C6Mn20W3 (R-3m) | ML-r2SCAN | predicted band gap E_g: 0.0 eV